README: all listed values are machine-learned estimates of what the stated method would give and should not be cited as calculations or measurements. Some random noise has been added.

The interfacial dopant segregation energy for the Cl interstitial where Ta2AlC (MAX phase) meets Si(001) (remark: an idealized interface), according to surrogate r2SCAN, is -2.71 eV.
Based on surrogate r2SCAN, the dopant segregation energy for a single Sn atom replacing Si sitting between the Cr3Ge (A15) film and the SiGe(001) surface (remark: an idealized interface) is estimated at about -0.2 eV.
Note on As on the S sublattice with an added Al atom on top of the layer as its nearest neighbour in monolayer WS2: neutral-state binding energy with surrogate HSE06 is 2.2 eV.
Here the film-substrate work of separation (including relaxation, with the impurity remaining on the surface where it is more stable) for Sr(001) in contact with TiC(001) (rock salt structure) across an interface containing 1.3e15 atoms/cm² of C (remark: this method has passed no lab check, and failed one on pairs that react) is given by surrogate r2SCAN+rVV10 as 0.89 J/m².
The interfacial work of separation that surrogate r2SCAN assigns to the Bi(0001)/fluorite-type CoSi2(111) junction incorporating 1.29 ML of Zr (remark: not checked against measurements) is 1.9 J/m2.
